Values estimated by a neural network for real and hypothetical materials.

Ca3Zn2Sc2As2O5 (I4/mmm, #139) by ML-r2SCAN meta-GGA -> energy of formation -2.6 eV/atom
In2Sb2Se6S (R-3, #148) by ML-r2SCAN+rVV10 -> mean electron mass 0.27 m_e
Ba2ScPaO6 (0001) (R3, #146) by ML-r2SCAN meta-GGA -> surface energy 1.0 J/m2
Pd2Ge–Ge (001) interface by ML-r2SCAN meta-GGA -> interface energy 0.9 J/m²
Y6O11(OH) (Cc, #9) by ML-r2SCAN meta-GGA -> bulk modulus 128 GPa
Ag3SbSe3 (P21/c), Ag migration by the vacancy mechanism, charge: 3, path: the easiest by ML-HSE06 on a learned potential's paths -> migration barrier 0.3 eV
Be2(AcO3)(OH) (P21) by ML-r2SCAN+rVV10 -> shear modulus 68 GPa
W3PdTi3 (Cmcm, #63) by ML-r2SCAN meta-GGA -> plasma frequency 3.3 eV
pyrite-type CuS2 (100)/hexagonal Si3N4 (0001) Schottky contact by ML-r2SCAN+rVV10 with HSE06 band edges (remark: this method failed a lab check) -> electron barrier 5.0 eV
IrTaSbO7 (R3m, #160) by ML-r2SCAN+rVV10 -> predicted band gap 0.0 eV
KTi2TaS6 (11-22) (P-6c2, #188) by ML-r2SCAN meta-GGA -> surface energy 0.4 J/m2
a-La0.41Ba0.29P0.25Na0.05O1.555 by ML-r2SCAN+rVV10 (remark: a learned potential made the glass) -> formation energy -3.3 eV/atom
MgSe (Fm-3m, #225), F_Se by ML-HSE06 hybrid DFT (remark: further charges may be stable) -> transition level above valence band (+1/0) 2.6 eV
BaNb2O4 (110) (Cmm2, #35), from the bulk band edges by ML-r2SCAN meta-GGA -> ionization energy 2.9 eV
Ca11Al14O32 (C2, #5), V_O, at the allowed chemical potentials that minimize its formation energy by ML-r2SCAN with HSE06 band edges (remark: further charges may be stable) -> formation energy with Fermi level in mid gap -0.6 eV
amorphous Ni41W34N18Mo7 by ML-r2SCAN meta-GGA (remark: a learned potential made the glass; the modulus is about 15% above a fully relaxed glass's) -> Young's modulus 178 GPa
Fe5RuRh4 (P4/mmm) by ML-r2SCAN meta-GGA -> shear modulus 88 GPa
Ba4Li2ZnGa2S9 (Pm), (010) surface, from the bulk band edges by ML-r2SCAN+rVV10 -> ionization energy 5.5 eV
BaZr4ZnRu2O16 (Amm2, #38) by ML-r2SCAN meta-GGA (remark: without LO-TO splitting) -> top optical phonon 826 cm-1
ZnCO3 (01-12) (R-3c, #167) by ML-r2SCAN meta-GGA -> surface energy 0.7 J/m2
Mg11Cu2Sb8 (P-1, #2) by ML-HSE06 hybrid DFT -> electronic permittivity 13
Cu11Mg4O15 (Pmm2, #25) by ML-r2SCAN+U -> hole mass 1.9 m_e
La2CdSe4 (Pnma), (121) surface by ML-r2SCAN+rVV10 -> surface energy 0.6 J/m2
Ag (001) on rutile-structured GeO2 (110) by ML-r2SCAN+rVV10 with HSE06 band edges -> electron barrier 0.4 eV